# Properties predicted by machine learning for materials that may not exist (not calculations)

BaPdAl5 (P4/mmm)
functional: ML-r2SCAN
minimum unscreened plasma energy over polarizations: 3.42 eV

monoclinic ZrTi3Mn6Pt5Au11 (Cm)
functional: ML-r2SCAN
minimum unscreened plasma energy over polarizations: 2.36 eV

orthorhombic RuIr4Sn5 (Amm2)
functional: ML-r2SCAN
minimum unscreened plasma energy over polarizations: 3.19 eV

orthorhombic Pd3Ag2Au3 (Immm)
functional: ML-r2SCAN
minimum unscreened plasma energy over polarizations: 5.29 eV

Cr7GeN2 (P4/mmm)
functional: ML-r2SCAN
minimum unscreened plasma energy over polarizations: 2.19 eV

monoclinic Sr2HfAu6Sn (C2/m)
functional: ML-r2SCAN
minimum unscreened plasma energy over polarizations: 2.62 eV

tetragonal Y2Pd3CoSn4 (P-4m2)
functional: ML-r2SCAN
minimum unscreened plasma energy over polarizations: 2.94 eV

orthorhombic Sr18MgAl4Zn6Pd (Immm)
functional: ML-r2SCAN
minimum unscreened plasma energy over polarizations: 1.28 eV

tetragonal Mg5Pt4Cu (P4/mmm)
functional: ML-r2SCAN
minimum unscreened plasma energy over polarizations: 6.12 eV

tetragonal Ba2MgAu3Sb4 (P-4m2)
functional: ML-r2SCAN
minimum unscreened plasma energy over polarizations: 0.92 eV

orthorhombic MoPd6Cu5 (Cmmm)
functional: ML-r2SCAN
minimum unscreened plasma energy over polarizations: 2.84 eV

rhombohedral La16Co9Ru6Pt5 (R-3m)
functional: ML-r2SCAN
minimum unscreened plasma energy over polarizations: 1.39 eV

hexagonal Ba3HfAs3Au6 (P63/mmc)
functional: ML-r2SCAN
minimum unscreened plasma energy over polarizations: 1.16 eV

rhombohedral Ba2Sn12Zn5 (R-3m)
functional: ML-r2SCAN
minimum unscreened plasma energy over polarizations: 2.81 eV

trigonal WNiGe (P-3m1)
functional: ML-r2SCAN
minimum unscreened plasma energy over polarizations: 2.46 eV

Ti5Co4Cu4Ag (Pmma)
functional: ML-r2SCAN
minimum unscreened plasma energy over polarizations: 1.81 eV

CaAl3Ga5Pt4Au6 (P21/m)
functional: ML-r2SCAN
minimum unscreened plasma energy over polarizations: 3.48 eV

tetragonal Ti4WGe3 (I4/mcm)
functional: ML-r2SCAN
minimum unscreened plasma energy over polarizations: 2.08 eV

orthorhombic Fe2Ge5 (Pmmn)
functional: ML-r2SCAN
minimum unscreened plasma energy over polarizations: 1.76 eV

hexagonal Sc5GaZn3 (P63/mcm)
functional: ML-r2SCAN
minimum unscreened plasma energy over polarizations: 1.92 eV

triclinic LaZn2Cr2NiMoRh5 (P1)
functional: ML-r2SCAN
minimum unscreened plasma energy over polarizations: 1.60 eV

rhombohedral Ag2HfSn (R-3)
functional: ML-r2SCAN
minimum unscreened plasma energy over polarizations: 2.95 eV

tetragonal ZrCo2Rh5 (P4/mmm)
functional: ML-r2SCAN
minimum unscreened plasma energy over polarizations: 3.78 eV

Zr15Ta3NbZn5Co18Ni6 (Cmmm)
functional: ML-r2SCAN
minimum unscreened plasma energy over polarizations: 1.64 eV